Estimates for ideal, clean interfaces

| Crystal | Method | Remark | Work of separation per unit area [J/m2] |
|---|---|---|---|
| P63/mmc Tb(10-10) on Fm-3m RbH(100) | ML-r2SCAN+rVV10 | this method failed a lab check: work of separation | 0.59 |
| I4/mmm WSi2(101) on Fm-3m Rb2O(111) | ML-r2SCAN+rVV10 | this method failed a lab check: work of separation | 0.77 |
| tetragonal ZrO$_{2}$ (100)/TaON (100) interface | ML-r2SCAN+rVV10 | - | 1.67 |
| YSi (010)/Mg (10$\bar{1}$0) interface | ML-r2SCAN+rVV10 | - | 1.38 |
| PtTe (0001)/Al (100) interface | ML-r2SCAN+rVV10 | - | 0.85 |
| CoSn (0001)/Ta$_{2}$Si (112) interface | ML-r2SCAN+rVV10 | - | 4.59 |
| P42/mnm CrO2(100) on Cmcm DyCl3(010) | ML-r2SCAN+rVV10 | this method failed a lab check: work of separation | 0.45 |
| MnBi (10$\bar{1}$0)/LaPd$_{3}$ (111) interface | ML-r2SCAN+rVV10 | - | 1.64 |
| P63/mmc Dy(10-11) on I4/mcm CoSn2(101) | ML-r2SCAN+rVV10 | - | 2.44 |
| Pm-3m TiTc(111) on P3121 GeO2(10-10) | ML-r2SCAN+rVV10 | this method failed a lab check: work of separation | 3.95 |
| LaPb$_{3}$ (100)/Y$_{2}$BiO$_{2}$ (001) interface | ML-r2SCAN+rVV10 | - | 1.95 |
| I41/amd Sn(110) on P-3m1 Ho2O2Se(0001) | ML-r2SCAN+rVV10 | this method failed a lab check: work of separation | 0.61 |
| I4/mmm TiAl3(001) on P4/nmm LaCuOSe(102) | ML-r2SCAN+rVV10 | this method failed a lab check: work of separation | 1.58 |
| Ti$_{3}$AlC$_{2}$ (0001)/Cr (111) interface | ML-r2SCAN+rVV10 | - | 3.25 |
| Zr$_{5}$Si$_{3}$ (10$\bar{1}$0)/K$_{2}$PtS$_{2}$ (001) interface | ML-r2SCAN+rVV10 | this method failed a lab check: work of separation | 0.43 |
| MoP (10$\bar{1}$1)/YAg (100) interface | ML-r2SCAN+rVV10 | - | 3.32 |
| SnO$_{2}$ (100)/BeTe (110) interface | ML-r2SCAN+rVV10 | - | 1.06 |
| P42/mnm MgSb2O6(001) on Ibam Ba2ZnAs2(010) | ML-r2SCAN+rVV10 | - | 2.18 |
| Cmcm ZrSi(001) on I4/mcm CuAl2(211) | ML-r2SCAN+rVV10 | - | 2.75 |
| P63/m Ti3Se4(10-10) on Fd-3m MgRh2O4(110) | ML-r2SCAN+rVV10 | this method failed a lab check: work of separation | 2.93 |
| MnPd (110)/BaTi$_{2}$O$_{5}$ (10$\bar{1}$) interface | ML-r2SCAN+rVV10 | this method failed a lab check: work of separation | 1.42 |
| PdSi (011)/ZrH$_{2}$ (101) interface | ML-r2SCAN+rVV10 | - | 2.39 |
| LuMg (111)/VIr$_{3}$ (111) interface | ML-r2SCAN+rVV10 | - | 3.82 |
| PrH$_{2}$ (111)/WC (10$\bar{1}$0) interface | ML-r2SCAN+rVV10 | - | 2.97 |